Machine-learning estimates, not calculations

monoclinic Ga2O3, W on Ga's site next to Zn on Ga's site
functional: surrogate HSE06
complex binding energy for total charge 0: 0.49 eV

wurtzite AlN (space group P63mc), nearest-neighbor pair of a V_N vacancy and a Se_N substitution
functional: estimated HSE06
association energy for Se_N(+1) + v_N(+3) → Se_N–v_N(+4): -1 eV

monoclinic ZrO2, Re substituting for Zr paired with a single Ag atom replacing Zr at nearest-neighbour distance
functional: ML-predicted HSE06
binding energy at E_F = the host's own trapped hole's level: -0.04 eV

HfO2 (space group Pca21), Br hopping via vacancies, polar orthorhombic, on O's site, paired with a vacancy of O, charge -1
functional: ML-predicted r2SCAN
migration barrier: 3.12 eV